Rough figures, taken from calculations and perturbed at random

## zinc-blende InP (F-43m), Se_P-V_In pair
approximate HSE06 results
remark: Se_P–v_In(+1) can rearrange into a lower defect; Se_P–v_In can rearrange into a lower defect
+1/0 ionization level above the VBM: 0.35 eV

## bromellite (BeO), Li replacing a Be atom
approximate HSE06 results
thermodynamic charge transition level (+1/0) from the valence band: 0.4 eV

## bixbyite In2O3, complex of Al on the In site and a N_O substitution
approximate HSE06 results
remark: the host may rearrange around Al_In–N_O(+3)
transition level above valence band (+3/+2): 1.19 eV

## 4H-SiC, nearest-neighbour pair of a vacancy on the C sublattice and Ti at a site normally held by Si
approximate HSE06 results
energy of the 0/-1 transition above the valence band top: 1.95 eV

## m-HfO2, Sn at a site normally held by Hf and a single N atom replacing O side by side
approximate HSE06 results
transition level above valence band (+4/+2): 0.67 eV

## molybdenite (MoS2) (P63/mmc), first-neighbour pair formed by Re at a site normally held by Mo and a single S vacancy
approximate HSE06 results
+1/0 level relative to the VBM: 0.04 eV

## α-quartz SiO2, N replacing an O atom beside Ga replacing a Si atom
approximate HSE06 results
(0/-1) level measured from the valence band maximum: 2.6 eV

## h-BN, substitutional N on the B site immediately neighbouring a single Al atom replacing B
approximate HSE06 results
E(+1/0) − E_VBM: 2.2 eV

## HfZrO4 (Pc), Sc occupying one Hf site paired with Ta at a site normally held by Hf at nearest-neighbour distance, an ordered alloy
approximate HSE06 results
remark: some electrons of Sc_Hf–Ta_Hf(-4) may be the host's own; some electrons of Sc_Hf–Ta_Hf(-5) may be the host's own
ε(-4/-5) above the valence band maximum: 5.47 eV

## monoclinic ZrO2 (P21/c), niobium atom occupying a zirconium site beside nitrogen substituting for oxygen
approximate HSE06 results
position of the 0/-1 level above the VBM: 4.07 eV

## diamond (C), Be_C-C_i pair
approximate HSE06 results
remark: Be_C–C_i(0) has rearranged away from the named sites
transition level for 0/-2 relative to the VBM: 4.44 eV

## bulk 2H-WS2, substitutional O on the S site next to a vacancy on the W sublattice
approximate HSE06 results
remark: O_S–v_W(-3) may not be converged
ε(-2/-3) above the valence band maximum: 1.55 eV

## anatase TiO2, V_Ti vacancy
approximate HSE06 results
remark: the host may rearrange around v_Ti(0)
transition level above valence band (0/-4): 1.75 eV

## silicon, aluminum at a silicon site paired with indium in place of one silicon atom
approximate HSE06 results
energy of the 0/-1 transition above the valence band top: 1.02 eV

## wurtzite AlN, C on N's site next to Mg on Al's site
approximate HSE06 results
remark: C_N–Mg_Al(+4) can rearrange into a lower defect; C_N–Mg_Al(+4) may not be converged
+4/0 ionization level above the VBM: 1.2 eV